Calculated results with some random noise added

* m-HfO2, Mg on Hf's site next to Y on Hf's site: approximate HSE06 binding energy of the -3 complex -0.35 eV
* wurtzite AlN, Zn-on-Al substitution directly beside the V_Al defect: approximate HSE06 (remark: Zn_Al–v_Al can rearrange into a lower defect; v_Al can rearrange into a lower defect) reaction energy gain for Zn_Al(-1) + v_Al(-2) → Zn_Al–v_Al(-3) -0.57 eV
* bixbyite Y2O3, Hf_Y-Zr_Y pair: approximate HSE06 +1/0 ionization level above the VBM 4.99 eV
* diamond cubic Si, Al_Si substitutional defect directly beside the Au_Si substitutional defect: approximate HSE06 binding energy (attraction positive) for Al_Si(-1) + Au_Si(-1) → Al_Si–Au_Si(-2) 0.19 eV
* cubic BN, complex of substitutional C on the N site and the C-on-N substitution at nearest-neighbour separation: approximate HSE06 ε(0/-1) above the valence band maximum 1.99 eV
* WSe2 (space group P63/mmc), Br_int(-1), bulk 2H: approximate r2SCAN (remark: r2SCAN's barrier changed by -0.36 eV from the smaller supercell to the larger, so it may not be converged in the cell's size) migration barrier (within the (0 0 1) plane) 1.21 eV
* β-Ga2O3, V_O vacancy next to a H_i interstitial: approximate HSE06 binding energy of the pair in charge state +3 -0.9 eV
* α-quartz SiO2, nearest-neighbour configuration of the P-on-Si substitution and the Ge-on-Si substitution: approximate HSE06 (remark: the host may rearrange around Ge_Si–P_Si(-1)) thermodynamic charge transition level (+1/-1) from the valence band 5.41 eV
* sphalerite ZnSe, vacancy of Se next to a vacancy of Se: approximate HSE06 ε(+2/0) above the valence band maximum 0.77 eV
* GaN (space group P63mc), vacancy-mediated hafnium diffusion, wurtzite, on Ga's site, paired with a vacancy of Ga, charge -2: approximate HSE06 diffusion barrier (within the (0 0 1) plane) 2.44 eV
* 3C-SiC (space group F-43m), nearest-neighbour pair of an interstitial H atom and a vacant C site: approximate HSE06 (remark: the atom fills the vacancy) +3/+1 thermodynamic level (from VBM) 0.69 eV
* m-ZrO2, F on O's site next to Ti on Zr's site: approximate HSE06 (remark: the host may rearrange around Ti_Zr(+2)) binding energy (positive if they attract) (Fermi level at the host's own trapped hole's level) -0.08 eV
* La2O3 (space group P-3m1), interstitial Cu diffusion, hexagonal, charge +1: approximate r2SCAN hopping barrier for long-range diffusion (within the (0 0 1) plane) 0.27 eV
* TiO2 (space group I41/amd), +3 state of Al(i), anatase: approximate r2SCAN rate-limiting migration barrier (in all three dimensions) 0.74 eV
* crystalline InGaZnO4, with Ga and Zn ordered in rows, F_O-W_In complex: approximate HSE06 binding energy (positive if they attract) (F_O(+1) + W_In(+2) → F_O–W_In(+3)) -0.72 eV
* bixbyite In2O3, complex of F substituting for O and a missing O atom: approximate HSE06 binding energy for F_O(+1) + v_O(+1) + e⁻ → F_O–v_O(+1) -0.45 eV
* Al2O3, mobile interstitial Au [+1], corundum: approximate HSE06 migration enthalpy (in all three dimensions) 0.85 eV
* β-Si3N4, nearest-neighbor pair of magnesium on the silicon site and a hafnium atom occupying a silicon site: approximate HSE06 neutral-state association energy 0.59 eV
* Hf0.5Zr0.5O2 in hafnia's polar orthorhombic form, with Hf and Zr in alternate (001) planes, 1NN complex of one W atom in place of a host Hf atom with the H_i defect: approximate HSE06 transition level below conduction band (-1/-2) 0.38 eV
* α-quartz GeO2, Al_Ge substitutional defect paired with the N_O substitutional defect at nearest-neighbour distance: approximate HSE06 binding energy in the neutral charge state 1.22 eV
* MgO (space group Fm-3m), single B atom replacing Mg directly beside a single O vacancy: approximate HSE06 (remark: B_Mg–v_O can rearrange into a lower defect) charge transition level (0/-1) below the conduction band minimum 0.77 eV
* HfSiO4 (space group I41/amd), single N atom replacing O and the Y_Hf substitutional defect side by side: approximate HSE06 (remark: N_O–Y_Hf(+4) may not be converged; the host may rearrange around N_O–Y_Hf(+1); the host may rearrange around N_O–Y_Hf(+4)) energy of the +4/+1 transition below the conduction band bottom 6.29 eV
* rhombohedral LaAlO3, F_O-V_Al complex: approximate HSE06 (remark: the host may rearrange around F_O–v_Al(+1)) +1/-2 level, VBM-referenced 0.94 eV
* litharge-type SnO, substitutional Ga on the Sn site immediately neighbouring substitutional Y on the Sn site: approximate HSE06 transition level above valence band (+2/0) 0.71 eV